Surrogate-model predictions

| crystal | method | remark | work of separation (WoS) [J m-2] |
|---|---|---|---|
| Fm-3m NbC (100) on top of R-3m BaGeF6 (10-10) | ML-estimated r²SCAN+rVV10 | this method failed a lab check: work of separation | 0.7 |
| Immm Nb3B4(101) on I4/mcm TiSb2(101) | ML-estimated r²SCAN+rVV10 | - | 2.9 |
| Fm-3m Pt(100) on C2/m NbSb2(10-1) | ML-estimated r²SCAN+rVV10 | - | 3 |
| Pm-3m ScRh3 (111) on top of Pnma SrCaSi (001) | ML-estimated r²SCAN+rVV10 | this method failed a lab check: work of separation | 2.5 |
| Pm-3m PrMg (110) on top of I4/mcm V5Si3 (110) | ML-estimated r²SCAN+rVV10 | - | 2.8 |
| Fd-3m LiGa (110) on top of I41/amd HfSiO4 (100) | ML-estimated r²SCAN+rVV10 | this method failed a lab check: work of separation | 1.1 |
| P63/mmc CuS (0001) on top of Ccce AuSn4 (010) | ML-estimated r²SCAN+rVV10 | - | 0.9 |
| P21/c Pt5Se4(001) on Fm-3m Rb2Se(110) | ML-estimated r²SCAN+rVV10 | this method failed a lab check: work of separation | 0.7 |
| P6/mmm HfB2 (11-20) on top of I4/mmm Ca2ZnN2 (001) | ML-estimated r²SCAN+rVV10 | this method failed a lab check: work of separation | 2.4 |
| P-31c Ti3O (0001) on top of Pm-3m HoHg (111) | ML-estimated r²SCAN+rVV10 | - | 3.1 |
| I4/mcm Ta2B(101) on F-43m CdTe(111)A | ML-estimated r²SCAN+rVV10 | this method failed a lab check: work of separation | 1.9 |
| P63/mmc Os(0001) on P4/nmm LaCuOSe(101) | ML-estimated r²SCAN+rVV10 | this method failed a lab check: work of separation | 2 |